ML-DFT (r2SCAN) predicts that amorphous Si0.78Ta0.22O1.752N0.239 (remark: a learned potential made the glass) has an energy of formation of -2.64 eV per atom.
ML-DFT (r2SCAN) predicts that amorphous Si81Al13La6 oxide (remark: a learned potential made the glass) has an energy of formation of -2.99 eV per atom.
ML-DFT (r2SCAN) gives amorphous Ti40La33Si27 oxide (remark: a learned potential made the glass) an energy of formation of -3.27 eV per atom.
ML-r2SCAN+D3 predicts that amorphous Ga13Ge13Si17As57 (remark: a learned potential made the glass) has an energy of formation of -0.27 eV per atom.
ML-r2SCAN+D3 predicts that amorphous Ge29Si5Se60S6 (remark: a learned potential made the glass) has an energy of formation of -0.21 eV per atom.
ML-r2SCAN+D3 predicts that amorphous Hg14As14Te72 (remark: a learned potential made the glass) has an energy of formation of 0.01 eV per atom.
ML-DFT (r2SCAN) predicts that amorphous La60Sc25As15 oxide (remark: a learned potential made the glass) has an energy of formation of -3.31 eV per atom.
ML-DFT (r2SCAN) predicts that amorphous 84.8SiO2-10.5TiO2-4.7Sc2O3 (mol%) (remark: a learned potential made the glass) has an energy of formation of -2.99 eV per atom.
ML-DFT (r2SCAN) gives amorphous Si0.49Sr0.43Y0.08O0.83N0.467 (remark: a learned potential made the glass) an energy of formation of -2.48 eV per atom.
ML-DFT (r2SCAN) gives amorphous 89SiO2-11TiO2 (mol%) (remark: a learned potential made the glass) an energy of formation of -2.94 eV per atom.
ML-r2SCAN+D3 predicts that amorphous Ga3Sb18Te64Se15 (remark: a learned potential made the glass) has an energy of formation of -0.01 eV per atom.
ML-DFT (r2SCAN) predicts that amorphous (SrO)0.5(SiO2)0.34(MgO)0.16 (remark: a learned potential made the glass) has an energy of formation of -3.14 eV per atom.
ML-DFT (r2SCAN) predicts that amorphous Sb36Ti33La31 oxide (remark: a learned potential made the glass) has an energy of formation of -2.79 eV per atom.
ML-r2SCAN+D3 predicts that amorphous As79Se21 (remark: a learned potential made the glass) has an energy of formation of 0.05 eV per atom.
ML-r2SCAN+D3 gives amorphous As36Sb8Se10S46 (remark: a learned potential made the glass) an energy of formation of -0.07 eV per atom.
ML-DFT (r2SCAN) gives amorphous Si0.74Al0.15Sc0.11O1.138N0.488 (remark: a learned potential made the glass) an energy of formation of -2.38 eV per atom.
ML-DFT (r2SCAN) predicts that amorphous Si51La42Al7 oxide (remark: a learned potential made the glass) has an energy of formation of -3.32 eV per atom.
ML-DFT (r2SCAN) predicts that amorphous 30.7La2O3-57.1SiO2-12.1Al2O3 (mol%) (remark: a learned potential made the glass) has an energy of formation of -3.35 eV per atom.
ML-DFT (r2SCAN) predicts that amorphous (Y2O3)0.339(Al2O3)0.314(SiO2)0.347 (remark: a learned potential made the glass) has an energy of formation of -3.38 eV per atom.
ML-r2SCAN+D3 gives amorphous As37Si17S28Se18 (remark: a learned potential made the glass) an energy of formation of -0.24 eV per atom.
ML-DFT (r2SCAN) gives amorphous Al64Si36 oxynitride with 39% N (remark: a learned potential made the glass) an energy of formation of -2.25 eV per atom.
ML-DFT (r2SCAN) predicts that amorphous (SiO2)0.718(Al2O3)0.282 (remark: a learned potential made the glass) has an energy of formation of -2.98 eV per atom.
ML-r2SCAN+D3 predicts that amorphous Si10As22Sb11Te11Se46 (remark: a learned potential made the glass) has an energy of formation of -0.13 eV per atom.
ML-DFT (r2SCAN) gives amorphous La49Al39Si9Ti3 oxide (remark: a learned potential made the glass) an energy of formation of -3.42 eV per atom.